Values estimated by a neural network for known or invented materials

crystal	symmetry	method	result
LaHf6As9	P-31m	ML-DFT-PBEsol	enthalpy of formation -1.00 eV atom⁻¹
ZnO (000-1)–LaPt2 interface	-	ML-DFT-r2SCAN	interfacial energy σ -1.59 J m-2